Estimates, from a fitted model

# ML-estimated elastic constant C33 [GPa]
YB2Rh2C: 307
AlN0.99O0.01: 383
V2Nb: 255
Br2As4O11: 71
Fe3W2Cl6O12: 48.9
V2Sb (P-31m): 220
Mg0.04Mn0.96O: 228
rhombohedral Tl3SbSe3 (R3m): 30.9